Compound & Method & Remark & Electron barrier [eV] \\
\hline
interface between LaZn₅ and In₂AsP(110) & ML-r²SCAN with HSE06 band edges & this method failed a lab check & -0.21 \\
interface between Ta₂AlC and 3C-SiC(001) & ML-r²SCAN with HSE06 band edges & this method failed a lab check & 0.27 \\
interface between LaPt₂ and O-terminated diamond(001) & ML-r²SCAN with HSE06 band edges & this method failed a lab check & 4.08 \\
interface between TiTe and CdTe(001) & ML-r²SCAN with HSE06 band edges & this method failed a lab check & 0.37 \\
interface between Mo₃Ga and InAs(110) & ML-r²SCAN with HSE06 band edges & this method failed a lab check & -0.47 \\
YH2 on AlGaN2(0001) & ML-r²SCAN with HSE06 band edges & this method failed a lab check & 0.80 \\
interface between ZrIr₂ and AlP(001) & ML-r²SCAN with HSE06 band edges & this method failed a lab check & 0.53 \\
interface between NbO and InAlP₂(001) & ML-r²SCAN with HSE06 band edges & this method failed a lab check & 1.19 \\
interface between V₃Pt and BAs(110) & ML-r²SCAN with HSE06 band edges & this method failed a lab check & 1.36 \\
interface between TaV₂ and 6H-SiC(0001) & ML-r²SCAN with HSE06 band edges & this method failed a lab check & 0.88 \\
Er3Si5 on β-Ga2O3(-201) & ML-r²SCAN with HSE06 band edges & this method failed a lab check; 4f levels left out & -0.34 \\
interface between Ti₂AlC and AlN(0001) & ML-r²SCAN with HSE06 band edges & this method failed a lab check & 3.20 \\
interface between ScIr₂ and AlGaN₂(0001) & ML-r²SCAN with HSE06 band edges & this method failed a lab check & 1.53 \\
NbZn3 on 4H-SiC(000-1) & ML-r²SCAN with HSE06 band edges & this method failed a lab check & 1.86 \\
interface between Pt₂Ge and F-terminated diamond(001) & ML-r²SCAN with HSE06 band edges & this method failed a lab check & 1.89 \\
interface between HfGa₃ and Ge(110) & ML-r²SCAN with HSE06 band edges & this method failed a lab check & 0.52 \\
interface between TiCr₂ and O-terminated diamond(001) & ML-r²SCAN with HSE06 band edges & this method failed a lab check & 3.09 \\
interface between Pt and diamond(001) & ML-r²SCAN with HSE06 band edges & this method failed a lab check & 4.43 \\
ScNiSi on Ge(110) & ML-r²SCAN with HSE06 band edges & this method failed a lab check & 0.43 \\
interface between ScIr₂ and CdZnTe₂(001) & ML-r²SCAN with HSE06 band edges & this method failed a lab check & 0.58 \\
RuGa on AlGaAs2(110) & ML-r²SCAN with HSE06 band edges & this method failed a lab check & 0.96 \\
interface between Ni₂Ga₃ and AlAs(001) & ML-r²SCAN with HSE06 band edges & this method failed a lab check & 0.90 \\
YIn3 on 4H-SiC(000-1) & ML-r²SCAN with HSE06 band edges & this method failed a lab check & 2.31 \\
interface between TaPt₂ and AlGaN₂(0001̄) & ML-r²SCAN with HSE06 band edges & this method failed a lab check & 2.23 \\
interface between Hf₃Si₂ and β-Ga₂O₃(100) & ML-r²SCAN with HSE06 band edges & this method failed a lab check & 0.11 \\
interface between PdBi₂ and InAs(110) & ML-r²SCAN with HSE06 band edges & this method failed a lab check & -0.33 \\
TiB2 on AlGaN2(0001) & ML-r²SCAN with HSE06 band edges & this method failed a lab check & 2.37 \\
interface between IrTe₂ and Ge(111) & ML-r²SCAN with HSE06 band edges & this method failed a lab check & 0.63 \\
interface between ScNi₅ and GaN(0001) & ML-r²SCAN with HSE06 band edges & this method failed a lab check & 1.44 \\
V2Ga5 on AlN(000-1) & ML-r²SCAN with HSE06 band edges & this method failed a lab check & 2.18 \\
interface between Nb₃Ga and GaN(101̄0) & ML-r²SCAN with HSE06 band edges & this method failed a lab check & 0.88 \\
interface between CaAg and AlSb(110) & ML-r²SCAN with HSE06 band edges & this method failed a lab check & 0.71 \\